Crystal; Symmetry; Case; Functional; Remark; Result
CsGdMo2O8; Pccm; -; ML-r2SCAN+U; -; conduction-band effective mass 3 m₀
Co3Fe5Y2B2(0001); P6mm; -; ML-DFT (r2SCAN); -; surface energy 2.3 J/m²
Fe; Im-3m; dilute S solute; ML-DFT (r2SCAN); -; enthalpy of dissolution of the solute from its elemental form 0.6 eV
PtP2; Pa-3; nitrogen on the phosphorus site (N_{P}); ML-r2SCAN with HSE06 band edges; further charges may be stable; (0/-1) CTL above the VBM 1.4 eV
In7Cu2Ca6(2 0 1); C2/m; -; ML-DFT (r2SCAN); -; r²SCAN ΔE_ads(F) -2.7 eV
UTiMgN4; P4_12_12; -; ML-DFT (r2SCAN); -; shear modulus 81 GPa
Sn(100) on GeO2(110) (rutile structure); -; -; ML-r2SCAN+rVV10 with HSE06 band edges; -; n-type Schottky barrier height 0.5 eV
Ti2Ta3Se8; Fdd2; -; ML-r2SCAN+rVV10; -; estimated bandgap 0.0 eV
α-FeSi2 deposited on β-Ga2O3(001); -; -; ML-DFT (r2SCAN); -; areal energy density of the interface 0.6 J/m²
Tc4As3; Pnma; Tc migration by the interstitial mechanism, charge: 2, path: the easiest; ML-r2SCAN+rVV10 on a learned potential's paths; -; activation barrier for hopping 1.0 eV
Al3Sc(111) on Ti-ended PbTiO3(100) (tetragonal perovskite structure); -; -; ML-r2SCAN+rVV10; this method failed a lab check; reversible work per unit area to separate the interface into two free surfaces 1.5 J/m²
Cr4ScB7O24; Pnma; -; ML-DFT (r2SCAN); -; E_f -2.3 eV/atom
Ag–Si glass (14 at.% Ag and 86 at.% Si); -; -; ML-r2SCAN+rVV10; a learned potential made the glass; Young's modulus of elasticity 94 GPa
In0.5Ga0.5Sb–In0.125Ga0.875As0.5625P0.4375 heterointerface, (110) orientation, at the in-plane lattice constant of GaAs; -; -; ML-HSE06 + SOC; this method failed a lab check; CBM of In0.125Ga0.875As0.5625P0.4375 relative to In0.5Ga0.5Sb 0.4 eV
C9H12N2O6; P1; -; ML-r2SCAN+rVV10; -; conduction-band effective mass 8 m₀
CuGa8Sc2Mg4Hf; Pmc2_1; -; ML-DD-r2SCANH with spin-orbit coupling; -; estimated bandgap 0.4 eV